At the ML-r²SCAN + spin-orbit coupling level, Rb₅FeO₂Te (P4/mmm) shows a conduction-band spin splitting of 0.0 meV. At the ML-DFT-r2SCAN level, Sr₃Au₂ intermetallic (P4/mbm) shows a ⟨ε_2^inter⟩ (800–2500 nm) of 35.1. According to ML-DFT-r2SCAN, HfMg2ZrPd7Au (I-4m2) has a universal elastic anisotropy index of 0.53. According to ML-DFT-r2SCAN, Cd₃CuIn intermetallic (C2/m) has a R_min at the reflectivity dip of 76.1 %.